Output of a DFT surrogate (not first-principles results).

ML-r2SCAN run on NaCN₇ [P2₁2₁2₁] finished: maximum e33 over all directions = 0.1 C/m²
ML-r²SCAN+rVV10 run on BaSrMgSi [P-6m2] finished: compressional wave velocity = 3.6 km/s
ML-r²SCAN+rVV10 run on amorphous Si24Ge24Te52 (remark: a learned potential made the glass) finished: mean bond distance = 2.58 angstrom
ML-r²SCAN with HSE06 band edges run on Ag₂Al₂SeS₃ [C2], Al_Ag center, at the allowed chemical potentials that minimize its formation energy (remark: further charges may be stable) finished: charge-state +2 formation energy (EF at the VB maximum) = -1.2 eV